Machine-learning estimates, not calculations

crystal, space group, system, functional, remark, result
polar orthorhombic HfO2, Pca21, As at a site normally held by Hf with substitutional Sc on the Hf site as its nearest neighbour, surrogate HSE06, shallow levels aren't counted, thermodynamic 0/-2 level above the valence band 3.51 eV
β-Ga2O3, -, nearest-neighbor pair of a Cu interstitial and N in place of one O atom, ML-predicted HSE06, shallow levels aren't counted, ε(+3/+2) − E_V 0.82 eV
"SiGe, ordered as zinc blende (the real alloy is random)", -, nearest-neighbor pair of a V_Ge vacancy and substitutional palladium on the silicon sublattice, ML-HSE06, shallow levels aren't counted, -1/-2 thermodynamic level (from VBM) 0.77 eV
ZnTe, F-43m, Fe_i defect immediately neighbouring the H interstitial, ML-predicted HSE06, shallow levels aren't counted, E(+2/+1) − E_VBM 0.31 eV
HfZrO4, Pc, "nearest-neighbour pair of Mg on the Hf sublattice and Re occupying one Hf site, an ordered alloy", ML-estimated HSE06, shallow levels aren't counted, thermodynamic +3/+1 level above the valence band 0.63 eV
zinc-blende GaAs, -, Mg at a site normally held by Ga paired with Ga at a site normally held by As at nearest-neighbour distance, estimated HSE06, shallow levels aren't counted, (-1/-2) level measured from the valence band maximum 1.11 eV
2H-WS2, -, complex of Ti on the W sublattice and P on the S sublattice at nearest-neighbour separation, ML-HSE06, shallow levels aren't counted, transition level above valence band (-1/-2) 0.8 eV
rutile TiO2, P42/mnm, "Cl_i interstitial paired with an extra, interstitial Ti atom", ML-predicted HSE06, shallow levels aren't counted, energy of the +5/+4 transition above the valence band top 2.01 eV
rhombohedral LaAlO3, R-3c, first-neighbour pair formed by substitutional W on the La site and one F atom in place of a host O atom, ML-HSE06, shallow levels aren't counted, ε(+4/+3) above the valence band maximum 2.4 eV
C, Fd-3m, "N on C's site next to interstitial vanadium (V, which isn't a vacancy)", ML-HSE06, shallow levels aren't counted, transition level above valence band (0/-1) 4.95 eV
alpha-SnO, P4/nmm, single Na atom replacing Sn with substitutional As on the O site as its nearest neighbour, ML-estimated HSE06, shallow levels aren't counted, 0/-1 level relative to the VBM 0.37 eV
baddeleyite (ZrO2), -, nearest-neighbor pair of Ti replacing a Zr atom and As at an O site, ML-estimated HSE06, shallow levels aren't counted, transition level above valence band (+5/+3) 1.76 eV
diamond cubic Si, Fd-3m, interstitial Li next to interstitial Si, surrogate HSE06, shallow levels aren't counted, position of the 0/-1 level above the VBM 0.88 eV
hexagonal GeO2, -, Mo_Ge substitution next to an iron interstitial, surrogate HSE06, shallow levels aren't counted, transition level above valence band (+1/0) 3.8 eV
beta-Si3N4, P63/m, Lu in place of one Si atom beside Be on the Si site, estimated HSE06, shallow levels aren't counted, 0/-1 charge-state transition energy above the VBM 1.03 eV
wurtzite AlN, P63mc, C on Al's site next to Ga on Al's site, ML-estimated HSE06, shallow levels aren't counted, thermodynamic charge transition level (+1/-1) from the valence band 4.02 eV
"crystalline InGaZnO4, with Ga and Zn ordered in rows", -, Lu substituting for In paired with P in place of one O atom, estimated HSE06, shallow levels aren't counted, position of the 0/-1 level above the VBM 2.21 eV
alpha-Al2O3, -, C on O's site next to Mn on Al's site, surrogate HSE06, shallow levels aren't counted, thermodynamic charge transition level (-1/-2) from the valence band 4.79 eV
3C-SiC, -, vacancy on the Si sublattice next to the Ga-on-C substitution, ML-predicted HSE06, shallow levels aren't counted, location of ε(+2/+1) above the valence band edge 0.03 eV
hexagonal La2O3, P-3m1, Mn-on-La substitution paired with Sc at a site normally held by La at nearest-neighbour distance, estimated HSE06, shallow levels aren't counted, ε(0/-1) − E_V 2.57 eV
rock-salt MgO, -, C atom at an interstitial site beside a Li atom occupying a Mg site, ML-estimated HSE06, shallow levels aren't counted, transition level for -2/-3 relative to the VBM 5.95 eV
alpha-quartz SiO2, P3221, Fe interstitial and one Mg atom in place of a host Si atom side by side, ML-HSE06, shallow levels aren't counted, ε(-1/-2) − E_V 6.92 eV
orthorhombic Si2N2O, -, In_Si substitutional defect and the In_Si substitutional defect on neighbouring sites, surrogate HSE06, shallow levels aren't counted, ε(-1/-2) above the valence band maximum 1.99 eV
zinc-blende InP, F-43m, nearest-neighbour configuration of interstitial F and an extra Na atom between lattice sites, estimated HSE06, shallow levels aren't counted, transition level above valence band (+2/0) 0.03 eV
rutile SnO2, P42/mnm, Mo replacing a Sn atom paired with a C interstitial, ML-estimated HSE06, shallow levels aren't counted, ε(+4/+2) referenced to the valence band edge 1.61 eV
cubic Y2O3, Ia-3, As on O's site next to K on Y's site, estimated HSE06, shallow levels aren't counted, location of ε(-1/-2) above the valence band edge 3.15 eV
alpha-GaN, -, one Sr atom in place of a host Ga atom in the first coordination shell of Y on the Ga sublattice, ML-predicted HSE06, shallow levels aren't counted, 0/-1 charge-state transition energy above the VBM 0.71 eV
zinc-blende ZnSe, -, substitutional Zr on the Zn site paired with substitutional Hf on the Zn site at nearest-neighbour distance, ML-HSE06, shallow levels aren't counted, "+2/+1 level, VBM-referenced 1.87 eV"
zircon (ZrSiO4), -, nearest-neighbor pair of rhenium in place of one silicon atom and cadmium substituting for silicon, surrogate HSE06, shallow levels aren't counted, ε(+3/+2) referenced to the valence band edge 0.47 eV
wurtzite BeO, P63mc, complex of strontium at a beryllium site and a V_O vacancy, surrogate HSE06, shallow levels aren't counted, transition level above valence band (-2/-4) 9.1 eV
C-type Sc2O3, -, Li in place of one Sc atom paired with Nb in place of one Sc atom, estimated HSE06, shallow levels aren't counted, +2/0 level relative to the VBM 0.68 eV
bixbyite In2O3, -, interstitial Cr next to interstitial Cr, ML-predicted HSE06, shallow levels aren't counted, +4/+3 level relative to the VBM 1.36 eV